Estimated by a model fitted to DFT

4H-SiC, Cl_C-N_i complex by ML-estimated HSE06 => binding energy (positive if they attract) (Fermi level at the conduction band's bottom) 1.05 eV
monoclinic HfO2, Ti_Hf-Ni_i pair by ML-predicted HSE06 => binding energy (positive if they attract) (Ti_Hf(-2) + Ni_i(0) → Ti_Hf–Ni_i(-2)) 0.66 eV
silicon, interstitial Cr next to interstitial Na by estimated HSE06 => binding energy, neutral complex from neutral partners 0.3 eV
wurtzite AlN, one In atom in place of a host Al atom as a nearest neighbour of an interstitial H atom by ML-predicted HSE06 => binding energy of the complex formed via In_Al(0) + H_i(-1) → In_Al–H_i(-1) 0.19 eV
α-quartz SiO2, Lu_Si-N_O complex by ML-HSE06 => charge-conserving binding energy for Lu_Si(0) + N_O(0) → Lu_Si–N_O(0) 1.59 eV
bixbyite Y2O3, 1NN complex of a single Mg atom replacing Y with the F-on-O substitution by ML-HSE06 => E_B (neutral) 4.81 eV
alpha-quartz GeO2 [P3121], In occupying one Ge site and Cu substituting for Ge on neighbouring sites by ML-estimated HSE06 => binding energy (positive if they attract) (Cu_Ge(0) + In_Ge(-1) → Cu_Ge–In_Ge(-1)) 0.85 eV
β-Ga2O3, extra Cu atom between lattice sites in the first coordination shell of the Ge_Ga substitutional defect by ML-estimated HSE06 => neutral-state association energy 0.77 eV
θ-Al2O3, substitutional Mn on the Al site in the first coordination shell of an extra Cu atom between lattice sites by ML-HSE06 => binding energy (positive if they attract) (Fermi level at mid-gap) 1 eV
crystalline InGaZnO4, with Ga and Zn ordered in rows, nearest-neighbor pair of P substituting for In and As substituting for Ga by estimated HSE06 => pair binding energy for a Fermi level at mid-gap -0.79 eV
Hf0.5Zr0.5O2 in hafnia's polar orthorhombic form, with Hf and Zr in alternate (001) planes, extra F atom between lattice sites adjacent to La on the Zr sublattice by ML-estimated HSE06 => energy lowering upon pairing, La_Zr(0) + F_i(+1) → La_Zr–F_i(+1) 1.44 eV
Ge-I, N_Ge-Fe_i pair by ML-predicted HSE06 => binding energy (Fermi level at the conduction band's bottom) 1.13 eV
zinc-blende GaP, Ti_Ga-W_Ga complex by estimated HSE06 => binding energy (positive if they attract) (between neutral defects) 0.35 eV
wurtzite GaN, Ti occupying one Ga site immediately neighbouring the F_i defect by ML-predicted HSE06 => neutral binding energy 3.15 eV
periclase (MgO), Cu_i-F_i complex by ML-estimated HSE06 => binding energy associated with Cu_i(+1) + F_i(-1) → Cu_i–F_i(0) 0.82 eV
wurtzite ZnO [P63mc], Re_Zn substitution next to a H atom at an interstitial site by ML-HSE06 => binding energy (positive if they attract) (Re_Zn(+1) + H_i(+1) + e⁻ → Re_Zn–H_i(+1)) -0.33 eV
anatase TiO2 [I41/amd], Ag_Ti-As_Ti complex by ML-predicted HSE06 => binding energy (positive if they attract) (Ag_Ti(+1) + As_Ti(+1) → Ag_Ti–As_Ti(+2)) 0.32 eV
β-Si3N4 [P63/m], S at a site normally held by N adjacent to a single S atom replacing N by ML-predicted HSE06 => binding energy (positive if they attract) (Fermi level at the conduction band's bottom) -0.33 eV
bulk hexagonal BN, nearest-neighbor pair of a Sc_B substitution and O replacing a N atom by ML-HSE06 => pair binding energy at total charge +1 1.7 eV
ceria (CeO2) [Fm-3m], N at an interstitial site with Ca occupying one Ce site as its nearest neighbour by estimated HSE06 => binding energy (Fermi level at mid-gap) 1.34 eV
rhombohedral LaAlO3, single Al vacancy adjacent to Fe substituting for Al by ML-estimated HSE06 => complex binding energy for total charge -4 -0.43 eV
zircon-type HfSiO4, F on the O site paired with a K_i interstitial by estimated HSE06 => binding energy for all-neutral constituents 3.2 eV
bixbyite In2O3, Ga_In substitutional defect directly beside an interstitial K atom by ML-estimated HSE06 => charge-conserving binding energy for Ga_In(0) + K_i(+1) → Ga_In–K_i(+1) 0.26 eV
zinc-blende ZnSe [F-43m], C_Se-Na_Zn complex by estimated HSE06 => binding energy for C_Se(+2) + Na_Zn(-1) → C_Se–Na_Zn(+1) 1.54 eV